crystal & space group & method & bulk resistivity at room temperature [μΩ-cm] \\
\hline
Y18Po5Bi2PdS8 & Cmm2 & ML-GGA-PBEsol & 99 \\
Cu2 La5 Sn1 & I4/mcm & ML-GGA-PBEsol & 192 \\
Ge2 Mg1 Nd2 & P4/mbm & ML-r²SCAN & 50 \\
Ag2 Au1 Cu1 Ni2 & F4̄3m & ML-r²SCAN & 6 \\
KTa3Nb7Au & Pm-3m & ML-GGA-PBEsol & 46 \\
LuTa3Ga2CoSb8 & P4/mmm & ML-r²SCAN & 57 \\
ordered Al₀.₅In₀.₅Cu & Fm3̄m & ML-r²SCAN & 8 \\
ScTi3AgO7 & Ia-3 & ML-r²SCAN & 73 \\
ordered LiZn₀.₅Hg₀.₅ & Fm3̄m & ML-r²SCAN & 11 \\
Sc6PtS2O2 & Cmcm & ML-r²SCAN & 80 \\
Ni2 Rh1 Sn7 & P4/mbm & ML-r²SCAN & 29 \\
Cu2 Ga7 Mo7 Rh1 Zr7 & Amm2 & ML-r²SCAN & 115 \\
Al3 Cr7 Si15 Y7 & R3 & ML-GGA-PBEsol & 185 \\
Co3 Fe8 O21 Ta2 Zn2 & I4̄m2 & ML-r²SCAN & 69 \\
Ag1 Ga3 N1 & Pm3̄m & ML-GGA-PBEsol & 22 \\
Ag3 I1 Ni8 Ti2 Zr6 & R3̄m & ML-r²SCAN & 105 \\
Ga1 Mg1 N2 Ti4 & P6̄m2 & ML-r²SCAN & 39 \\
Cu2 In1 Ni14 Os7 & Fd3̄m & ML-r²SCAN & 61 \\
Dy5 La10 S7 Se14 & P1̄ & ML-r²SCAN & 93 \\
Mg2 Ni1 Sc1 & Cmcm & ML-r²SCAN & 27 \\
Ca2ZrN2 & P-3m1 & ML-r²SCAN & 14 \\
CoAs₃ (cobalt triarsenide) & Cmcm & ML-r²SCAN & 38 \\
Hf2ScO2 & Pmn21 & ML-r²SCAN & 62 \\
Ba1 Ni2 Pd5 Pt5 Si2 & P6₃mc & ML-r²SCAN & 37 \\
Cr1 Ir2 W1 & I4/mmm & ML-r²SCAN & 17 \\
Lu11 Y3 & Immm & ML-r²SCAN & 96 \\
Ac1 N6 Nb2 & Immm & ML-r²SCAN & 72 \\
As1 Li1 Ni2 & Fm3̄m & ML-r²SCAN & 19 \\
La1 Mg7 & Immm & ML-PBEsol + SOC & 29 \\
Ir1 Mg3 & P6₃cm & ML-r²SCAN & 14 \\
Co2 Ge4 Nd1 Ni2 Pr1 & P1 & ML-r²SCAN & 36 \\
ScHfSb2 & Pmmn & ML-r²SCAN & 30 \\